Machine-learning estimates, not calculations

1. Pnma BaI2(001) on P42/nmc HfO2(100): estimated r2SCAN+rVV10 work of separation 0.59 J/m²
2. Fd-3m LiZn(100)/Fm-3m Cu(110): estimated r2SCAN+rVV10 work of separation 2.55 J/m²